ML estimates for known or invented materials (not calculations)

compound & space group & theory & shear modulus [GPa] \\
\hline
Au3Si2Sr & Cmcm & ML-r2SCAN+rVV10 & 31.1 \\
Co2Pt3W7 & P4/mmm & ML-r2SCAN & 138 \\
Ag5Se6Sr2Y & C2/m & ML-r2SCAN & 20.1 \\
Al5C11Hf3Ti16 & Immm & ML-r2SCAN & 131 \\
Br6Cs3Li2 & I4/mmm & ML-r2SCAN & 6.2 \\
ordered SrAcAgSe1.5S1.5 & C2/m & ML-r2SCAN+rVV10 & 24.7 \\
Cu2MgMn3O8 & R-3m & ML-r2SCAN+U & 64 \\
Ga2Ge3In & P6/mmm & ML-r2SCAN & 18.7 \\
Al3As2Co3Mg2Sc2 & R3m & ML-r2SCAN & 57 \\
KSe4TlYb2 & Pm-3 & ML-r2SCAN+rVV10 & 22.2 \\
HfMn4Ta & R3m & ML-r2SCAN & 98 \\
Y3InTe6 & Cmc21 & ML-r2SCAN & 19.5 \\
Tb4Mg4Cr3CuPt4 & P3m1 & ML-r2SCAN & 37.0 \\
Mn2PdBi2 & Cm & ML-r2SCAN+rVV10 & 20.4 \\
BiInPd6 & P4/mmm & ML-r2SCAN & 50 \\
ThRh3Au2 & P-3m1 & ML-r2SCAN & 46.7 \\